Task: estimate the ML-r2SCAN+rVV10 result for zirconium-nitrogen-hydrogen glass (55 at.% Zr, 34 at.% N and 11 at.% H, 2.229 g/cc) (remark: a learned potential made the glass).
Answer: Young's modulus 157 GPa

Task: estimate the ML-r2SCAN+rVV10 result for amorphous Al75Hf18N7 oxide (remark: a learned potential made the glass).
Answer: Young's modulus 160 GPa